Q: What does ML-r²SCAN give for Zr3Cu11 (Immm)?
A: The shear modulus is 53 GPa.

Q: What does ML-r²SCAN give for a-SiO2/(Cs,Nb)O_x/a-HfO2 (Cs:Nb = 50:50 in the interlayer) (remark: a learned potential made the glass; this method failed a lab check; the HfO2 is largely crystalline)?
A: The threshold shift is -1.214 V.

Q: What does ML-r2SCAN and r2SCAN+rVV10 give for RbInTeSe (Cc)?
A: The static permittivity is 8.8.

Task: estimate the ML-HSE06 + SOC result for the AlP1−xSbx (x = 0.75)–AlAs1−xSbx (x = 0.375) heterointerface, strained to Zn0.5Mg0.5S (001) (remark: this method failed a lab check).
Answer: hole barrier from the first layer into the second 0.28 eV

Q: What does ML-HSE06 + SOC give for the InxGa1−xP (x = 0.5)–Al0.0625Ga0.9375As0.75Sb0.25 heterointerface, strained to GaAs (001) (remark: this method failed a lab check)?
A: The electron barrier from the first layer into the second is -0.09 eV.

Q: What does ML-r²SCAN give for Ni and Ge on each other's sites in Y3Ni2Ge3 (Cmcm) (charge: 0)?
A: The energy to exchange two nearby atoms is 1.58 eV.

Q: What does ML-r²SCAN give for Pt3Zn on ZnSe(001)?
A: The interface energy is 1.00 J/m².

Q: What does ML-r2SCAN+rVV10 give for BaNaGa3Se5S3 (Pccn)?
A: The estimated band gap is 2.05 eV.

Q: What does ML-r²SCAN give for CaMgSi4As4C2 (P-3m1)?
A: The energy of formation is -0.31 eV per atom.

Task: estimate the ML-r²SCAN result for a (111)-oriented intermetallic SrMg4Rh2 surface (P42/mnm).
Answer: surface energy 0.96 J/m²

Q: What does ML-r2SCAN+rVV10 give for Ta-terminated Ta2N(10−11) covered by Pt3Sn(111) (remark: this method failed a lab check)?
A: The work of separation is 4.77 J/m².

Q: What does ML-r2SCAN+rVV10 with HSE06 band edges give for a VTc(110) [Pm-3m]/BaZrO3(110) [Pm-3m] Schottky contact, coincidence cell 2 (remark: this method failed a lab check)?
A: The electron barrier is 0.52 eV.